Machine-learning estimates, not calculations

crystal	theory	remark	W_sep [J/m²]
CuInSe2(110)/ThO2(110) junction	surrogate r²SCAN+rVV10	-	1.06
BaAg5(0001)/SnNb2O6(100) junction	surrogate r²SCAN+rVV10	this method failed a lab check: work of separation	1.24
Fm-3m Cu(100) on Cmmm Ta5B6(010)	surrogate r²SCAN+rVV10	-	4.76
cubic C(100)/AlP(100) junction	surrogate r²SCAN+rVV10	-	4.06
TiAl(101) on Nb-ended Nb2AlC(0001) (211 MAX structure)	surrogate r²SCAN+rVV10	this method has passed no lab check, and failed one on pairs that react	4.4
AlB2-type YSi2(10-10)/Ni(100) junction	surrogate r²SCAN+rVV10	-	4.07
Hf5Al3N(0001)/AlTi4N3(0001) junction	surrogate r²SCAN+rVV10	-	4.45
hexagonal NbN(10-10)/KF(100) junction	surrogate r²SCAN+rVV10	this method failed a lab check: work of separation	0.43
Pm(0001)/Ar(110) junction	surrogate r²SCAN+rVV10	this method failed a lab check: work of separation	0.25
Hf2Ge(101)/Pd7Se4(010) junction	surrogate r²SCAN+rVV10	-	3.72
Pt2B(0001)/ThRh3(100) junction	surrogate r²SCAN+rVV10	-	3.88
R-3m CaUO4(01-12) on Fm-3m KF(100)	surrogate r²SCAN+rVV10	-	0.26
HoRh(100)/NaH(100) junction	surrogate r²SCAN+rVV10	this method failed a lab check: work of separation	1.93
I4/mcm Fe2B(101) on P-3m1 CaZn2As2(10-11)	surrogate r²SCAN+rVV10	this method failed a lab check: work of separation	1.64
Pnnm Pd2B(110) on I4/m CsAgO(110)	surrogate r²SCAN+rVV10	this method failed a lab check: work of separation	0.91
Mo5Ge3(110)/Rb2PtS2(011) junction	surrogate r²SCAN+rVV10	this method failed a lab check: work of separation	0.56
PdGe(101)/TaAs(001) junction	surrogate r²SCAN+rVV10	-	3.68
TiSb2(110)/MnPd(001) junction	surrogate r²SCAN+rVV10	-	2.69
Fm-3m TiN(100) on R-3m AgScO2(01-12)	surrogate r²SCAN+rVV10	this method failed a lab check: work of separation	1.24
ZrH2(101)/Pt(100) junction	surrogate r²SCAN+rVV10	-	4.43
Ta6S(001)/LiNbO2(0001) junction	surrogate r²SCAN+rVV10	this method failed a lab check: work of separation	1.46
AgMg(110) on Ta2O5(100) (B-type pentoxide structure)	surrogate r²SCAN+rVV10	this method failed a lab check: a work of adhesion's change between two substrates	1.13
Cmcm TiSi2(021) on Pa-3 PdAs2(110)	surrogate r²SCAN+rVV10	-	1.93
Nb2O5(001)/Ag2O(110) junction	surrogate r²SCAN+rVV10	-	0.65
Fm-3m BaTe(100) on P2/c InNbO4(010)	surrogate r²SCAN+rVV10	-	1.27
ScRh3(100)/Pd7Se2(10-1) junction	surrogate r²SCAN+rVV10	-	3.75
TaSi2(10-11)/Re(10-10) junction	surrogate r²SCAN+rVV10	-	5.12
bcc W(111)/MgAu(110) junction	surrogate r²SCAN+rVV10	-	2.9
RbHoSe2(11-20)/LaCuO2(01-12) junction	surrogate r²SCAN+rVV10	-	0.89
Cu(110)/Mg3P2(110) junction	surrogate r²SCAN+rVV10	this method failed a lab check: work of separation	1.86
TaN(10-10) [P-62m]/Sc2C(0001) junction	surrogate r²SCAN+rVV10	-	4
HfSi2(021)/DyCl3(001) junction	surrogate r²SCAN+rVV10	this method failed a lab check: work of separation	0.4